Wherever a method is named below, the value is a machine-learned estimate of what it would give, not a calculation or measurement. Some random noise has been added.

Going by ML-DFT-r2SCAN, the segregation energy (final minus initial energy as the dopant leaves the semiconductor interior for the best interface site) for the Ti₃Cu₄/Si(110) interface with B substituting for Si (remark: an idealized interface) should be -1.3 eV.
In ML-DFT-r2SCAN, the dopant segregation energy (positive if the dopant prefers the semiconductor interior to every interface site) associated with the HfN/SiGe(110) heterointerface hosting Mg occupying one Si site (remark: an idealized interface) is -1.3 eV.
The value we adopt for the ML-DFT-r2SCAN relaxed work of adhesion of Ag(111) on RuO₂(110) (rutile type) with a sheet density of 5.1e14 Cl atoms per cm² where the two meet (remark: not checked against measurements) is 0.4 J/m^2.
Entry for a carbon–chromium defect pair (Cᵢ–Crᵢ) in zinc-blende SiGe (long-range-ordered alloy): ML-DFT-HSE06 binding energy of the complex for neutral defects (positive = bound) = 1.5 eV.
ML-DFT-HSE06 predicts the sequential binding energy (energy with which the preformed neutral cluster holds one further neutral interstitial) for one Pd atom in an interstitial position trapped by a vacancy with four Al on neighbouring lattice sites in diamond-cubic Ge (Fd-3m) to be 2.71 eV.
According to ML-DFT-HSE06, the binding energy (positive if they attract) (between neutral defects) for C on the Ga site complexed with O on the Sb site in GaSb-I equals 1.0 eV.
Method: ML-DFT-HSE06; property: binding energy (positive if they attract) (between neutral defects); structure: the Ca-Mn pair (Ca_{Si}–Mn_{i}) in elemental silicon; value: 2.5 eV.
Entry for Cr at an interstitial site at the interface of Li on Si(111) (remark: an idealized interface): ML-DFT-r2SCAN segregation energy (dopant energy at the best interface site minus that inside the semiconductor) = -0.2 eV.
Q: What is the ML-DFT-HSE06 binding energy E_b (neutral pair from neutral constituents, energy released on pairing) for a pair made of phosphorus incorporated on the oxygen sublattice and a manganese interstitial defect in Si2N2O (Cmc21)? A: 4.2 eV.
At the ML-DFT-HSE06 level, the neutral-pair binding energy for the defect formed when a vacancy left by a missing W atom captures the Hf adatom in monolayer WS₂ is 6.99 eV.
For reference, the ML-DFT-r2SCAN separation energy per unit area (after relaxation, impurity kept on the side that minimizes the energy) for the Ru(0001)/B-terminated VB₂(0001) (aluminium diboride type) junction incorporating 7.4e14 N atoms per square centimetre (remark: not checked against measurements) is 2.0 J/m^2.
For the total binding energy for a vacancy decorated with one B and two Al on adjacent substitutional sites in diamond-cubic Ge (Fd-3m) (remark: all defects neutral), the ML-DFT-HSE06 value is 1.2 eV.
Here the interfacial work of separation (both surfaces relaxed, impurity retained by the one that binds it more strongly) for the Ga(010)/TiO₂(110) (rutile structure) interface after the addition of 13.1 atoms of O per square nanometre (remark: not checked against measurements) is given by ML-DFT-r2SCAN as 1.6 J/m^2.
Q: What is the ML-DFT-HSE06 binding energy Eb (neutral defects, positive = bound) for the Bi-C pair (Bi_B–C_N) in hexagonal BN? A: about 3.93 eV.
As for one S atom in place of a host Se atom adjacent to one Cr atom adsorbed on the sheet in monolayer MoSe₂, the neutral-pair binding energy (positive when the pair is more stable than its separate neutral parts) with ML-DFT-HSE06 comes out at -0.84 eV.
